Estimates, from a fitted model

Columns: ML-estimated second-order elastic constant C11 [GPa]; ML-estimated shear modulus [gigapascals]; ML-estimated Debye temperature [K]; ML-estimated bulk modulus B [GPa]; ML-estimated Young's modulus [GPa]
ReAl$_2$ | 326, 120, 470, 180, 295
NaKSeO$_4$ | 58, 17, 320, 31.3, 43.2
RuIn$_2$ (space group P6$_3$/mmc) | 202, 63, 310, 125, 157
Pr$_{0.92}$Nd$_{0.08}$ | 49.3, 15, 150, 29.6, 38.8
Mo3P7 | 326, 130, 630, 206, 297
SrMgC$_2$O$_6$ | 187, 40, 490, 83, 102
SnCd$_2$ | 67, 16, 180, 45.9, 43.3
LuNi2CO2 | 303, 67, 350, 166, 175